Machine-learning estimates, not calculations

monoclinic hafnia (space group P2<sub>1</sub>/c), O-site N neighboring an O monovacancy by ML-HSE06 → pair binding energy (Fermi level at the host's own trapped hole's level, positive = bound) -1.52 eV
monoclinic ZrO2 (space group P21/c), Al on Zr's site next to Lu on Zr's site by estimated HSE06 → pair binding energy (neutral pair from neutral constituents, positive = bound) 1.43 eV
zinc-blende gallium(III) arsenide (space group F-43m), As-site N neighboring Ga-site Nb by surrogate HSE06 → pair binding energy (neutral pair from neutral constituents, positive = bound) 0.5 eV
MgO (space group Fm-3m), Al on Mg's site next to Re on Mg's site by ML-estimated HSE06 → pair binding energy (E<sub>F</sub> at the VBM, positive = bound) -1.03 eV
4H-SiC (space group P63mc), Bi on C's site next to a vacancy of C by ML-HSE06 → pair binding energy ((Bi<sub>C</sub>-V<sub>C</sub>)<sup>••</sup> from Bi<sub>C</sub><sup>•</sup> + V<sub>C</sub><sup>•</sup>, positive = bound) 1.58 eV
β-gallium(III) oxide (space group C2/m), Ga-site Al neighboring Ga-site Sc by surrogate HSE06 → pair binding energy (Fermi level at the host's own trapped hole's level, positive = bound) 0.02 eV
wurtzite AlN (space group P63mc), La on Al's site next to Mg on Al's site by surrogate HSE06 → pair binding energy ((La<sub>Al</sub>-Mg<sub>Al</sub>)<sup>•</sup> from La<sub>Al</sub><sup>•</sup> + Mg<sub>Al</sub><sup>×</sup>, positive = bound) 0.52 eV
diamond cubic Si (space group Fd-3m), In on Si's site next to vanadium (V, which isn't a vacancy) on Si's site by estimated HSE06 → pair binding energy (E<sub>F</sub> at the VBM, positive = bound) 0.89 eV
zinc-blende Si<sub>0.5</sub>Ge<sub>0.5</sub>, Si-site Sb neighboring a Cu interstitial defect, compositionally ordered alloy by ML-HSE06 → pair binding energy ((Sb<sub>Si</sub>-Cu<sub>i</sub>)<sup>×</sup> from Sb<sub>Si</sub><sup>•</sup> + Cu<sub>i</sub>′, positive = bound) 0.53 eV
zinc-blende ZnSe (space group F-43m), Zn-site Ni neighboring a F interstitial defect by ML-HSE06 → pair binding energy ((Ni<sub>Zn</sub>-F<sub>i</sub>)′′ from Ni<sub>Zn</sub>′ + F<sub>i</sub>′, positive = bound) -0.18 eV
wurtzite gallium(III) nitride, Ga-site La neighboring Ga-site Zn by surrogate HSE06 → pair binding energy (E<sub>F</sub> at the CBM, positive = bound) 0.1 eV
cubic indium(III) oxide, In-site Mo neighboring In-site Ta by ML-estimated HSE06 → pair binding energy (Fermi level at the host's own trapped hole's level, positive = bound) -1.78 eV
zinc-blende GaP (space group F-43m), Li on Ga's site next to Zr on Ga's site by surrogate HSE06 → pair binding energy (E<sub>F</sub> at midgap, positive = bound) 0.88 eV
monoclinic ordered Hf<sub>0.5</sub>Zr<sub>0.5</sub>O<sub>2</sub> (space group Pc), Hf-site La neighboring Zr-site Mn, compositionally ordered alloy by estimated HSE06 → pair binding energy ((La<sub>Hf</sub>-Mn<sub>Zr</sub>)<sup>•</sup> from La<sub>Hf</sub><sup>×</sup> + Mn<sub>Zr</sub><sup>•</sup>, positive = bound) 0.63 eV
fluorite calcium fluoride, Ca-site Sc neighboring a F monovacancy by ML-predicted HSE06 → pair binding energy (neutral pair from neutral constituents, positive = bound) 0.95 eV
germanium-I, C substitutional neighboring a Sb substitutional by estimated HSE06 → pair binding energy (E<sub>F</sub> at midgap, positive = bound) -0.05 eV